Surrogate-model predictions (not calculations).

ML-DFT-r2SCAN gives NiBIO6 (P42nm) an E(VB) − E(VB−1) in the spin channel of the valence-band maximum of 0.001 eV. ML-r2SCAN+U predicts that Ba3LaMn2Te2O12 (P21) has an E(VB) − E(VB−1) in the spin channel of the valence-band maximum of 0.051 eV. ML-r2SCAN+U+rVV10 gives K2MoBr4Cl2 (C2/m) an E(VB) − E(VB−1) in the spin channel of the valence-band maximum of 0.082 eV. ML-r2SCAN+U predicts that PuZn3Fe6TcF25 (Cc) has an E(VB) − E(VB−1) in the spin channel of the valence-band maximum of 0.020 eV. ML-r2SCAN+U gives FeCu2Mn2Si5O14(OH) (P-1) an E(VB) − E(VB−1) in the spin channel of the valence-band maximum of 0.019 eV. ML-r2SCAN+U+rVV10 predicts that CrBr2 (C2/m) has an E(VB) − E(VB−1) in the spin channel of the valence-band maximum of 0.258 eV. ML-r2SCAN+U gives LiCrTe2 (R-3m) an E(VB) − E(VB−1) in the spin channel of the valence-band maximum of 0.010 eV. ML-r2SCAN+rVV10 predicts that Rb2NaCeCl6 (Fm-3m) has an E(VB) − E(VB−1) in the spin channel of the valence-band maximum of 2.102 eV. ML-DFT-r2SCAN predicts that SrGdCuSe2S (Cmcm) has an E(VB) − E(VB−1) in the spin channel of the valence-band maximum of 0.012 eV. ML-DFT-r2SCAN gives Ra4Cu2Ga2O9 (Fmmm) an E(VB) − E(VB−1) in the spin channel of the valence-band maximum of 0.011 eV. ML-r2SCAN+rVV10 predicts that C14H13CoFO7 (P-1) has an E(VB) − E(VB−1) in the spin channel of the valence-band maximum of 0.071 eV. ML-r2SCAN+U gives Y5Mo2O12 (C2/m) an E(VB) − E(VB−1) in the spin channel of the valence-band maximum of 1.197 eV.